A fitted model's guesses for possibly hypothetical materials

Al5La3S12 (No. 230); ML-r²SCAN+rVV10; average lattice thermal conductivity κL at 300 K without isotope scattering (Boltzmann transport equation, r2SCAN) 4 W/mK
Ni4SrSb2C4O18 (No. 143), for T = 300 K; ML-r²SCAN+U; isotope-pure lattice thermal conductivity (LTC) 2.3 W/mK
CoCrO4·H2O (No. 15), for T = 300 K; ML-r²SCAN+U; isotope-pure lattice thermal conductivity (LTC) 4 W/mK
ordered CaHf0.5Zr0.5S3 (No. 14); ML-DFT-r2SCAN; average lattice thermal conductivity κL at 300 K without isotope scattering (Boltzmann transport equation, r2SCAN) 2.4 W/mK
InZnAgSe3 (No. 2); ML-DFT-r2SCAN; average lattice thermal conductivity κL at 300 K without isotope scattering (Boltzmann transport equation, r2SCAN) 1.2 W/mK
SbON (No. 14); ML-DFT-r2SCAN; average lattice thermal conductivity κL at 300 K without isotope scattering (Boltzmann transport equation, r2SCAN) 8 W/mK
SiSn2Se6 (No. 148), for T = 300 K; ML-r²SCAN+rVV10; isotope-pure lattice thermal conductivity (LTC) 3 W/mK
ordered LiGa0.5Al0.5Te2 (No. 82), for T = 300 K; ML-r²SCAN+rVV10; isotope-pure lattice thermal conductivity (LTC) 6 W/mK
Hf3Ca8Te2N8 (No. 5); ML-DFT-r2SCAN; average lattice thermal conductivity κL at 300 K without isotope scattering (Boltzmann transport equation, r2SCAN) 3.0 W/mK
SnMgAg2S4 (No. 82), for T = 300 K; ML-DFT-r2SCAN; isotope-pure lattice thermal conductivity (LTC) 0.7 W/mK
Na3Ga3Pb3S2Cl14 (C2/c); ML-DFT-r2SCAN; average lattice thermal conductivity κL at 300 K without isotope scattering (Boltzmann transport equation, r2SCAN) 0.4 W/mK
GdBaSe2F (P-3m1), at 300 K; ML-r²SCAN+rVV10; isotope-pure lattice thermal conductivity (LTC) 2.9 W/mK
C10H7FN2O2 (No. 4), for T = 300 K; ML-r²SCAN+rVV10; isotope-pure lattice thermal conductivity (LTC) 1.6 W/mK
MgCuAgGeTe4 (No. 82), temperature: 300; ML-DFT-r2SCAN; average lattice thermal conductivity κL at 300 K without isotope scattering (Boltzmann transport equation, r2SCAN) 2.5 W/mK
ordered HgGe0.5Si0.5P2 (No. 82), temperature: 300; ML-DFT-r2SCAN; average lattice thermal conductivity κL at 300 K without isotope scattering (Boltzmann transport equation, r2SCAN) 2.5 W/mK
NpRa3O6 (No. 12), temperature: 300; ML-DFT-r2SCAN; average lattice thermal conductivity κL at 300 K without isotope scattering (Boltzmann transport equation, r2SCAN) 1.6 W/mK